Estimates for ideal, clean interfaces

surrogate r²SCAN+rVV10 gives monoclinic NbSb2(10-1)/hexagonal Zr2N2S(0001) (remark: this method failed a lab check: work of separation) an interfacial work of separation of 0.6 J/m^2. surrogate r²SCAN+rVV10 predicts that cubic RuAl(100)/tetragonal V8N(110) has an interfacial work of separation of 7.2 J/m^2. surrogate r²SCAN+rVV10 predicts that tetragonal FePd(101)/cubic Al(100) has an interfacial work of separation of 3.7 J/m^2. surrogate r²SCAN+rVV10 gives orthorhombic NiSi(001)/orthorhombic Cu3Al(021) an interfacial work of separation of 2.8 J/m^2. surrogate r²SCAN+rVV10 gives Fm-3m Th(111) on P-6m2 NbN(10-10) an interfacial work of separation of 3.4 J/m^2. surrogate r²SCAN+rVV10 gives the Y-terminated aluminium diboride-structured YB2(11−21)–Re(0001) interface (remark: this method has passed no lab check, and failed one on pairs that react) an interfacial work of separation of 2.6 J/m^2. surrogate r²SCAN+rVV10 predicts that orthorhombic FeP2(001)/hexagonal LiNbO2(0001) has an interfacial work of separation of 1.2 J/m^2. surrogate r²SCAN+rVV10 gives cubic ErMg(110)/hexagonal AlTi4N3(0001) an interfacial work of separation of 3.2 J/m^2.